Output of a DFT surrogate for materials that may not exist (not simulated directly).

an ML model of a dielectric-dependent hybrid+SOC predicts that the junction between β-(In₀.₁₂₅Ga₀.₈₇₅)₂O₃ and β-Al₀.₅In₀.₅GaO₃ (substrate: β-AlIn₀.₅Ga₀.₅O₃(010)) (remark: this method failed a lab check) has a CBM of β-Al₀.₅In₀.₅GaO₃ relative to β-In₀.₂₅Ga₁.₇₅O₃ of 0.15 eV.
ML-r²SCAN+rVV10 predicts that the (10-1) surface of AlAsSe3 in P21 (from the bulk band edges) has an ionization potential (IP) of 5.84 eV.
ML-HSE06+SOC predicts that the junction between In₀.₂₅Al₀.₅₆₂₅Ga₀.₁₈₇₅As and InAlSb (43.75% In) (substrate: GaSb(001)) (remark: this method failed a lab check) has a VBM of In₀.₂₅Al₀.₅₆₂₅Ga₀.₁₈₇₅As relative to In₀.₄₃₇₅Al₀.₅₆₂₅Sb of -0.55 eV.
an ML model of a dielectric-dependent hybrid+SOC gives the junction between KTa₀.₇₅Nb₀.₂₅O₃ and PbTiO₃ (substrate: LaGaO₃(001)) (remark: this method failed a lab check) a CBM of PbTiO₃ relative to KTa₀.₇₅Nb₀.₂₅O₃ of 0.12 eV.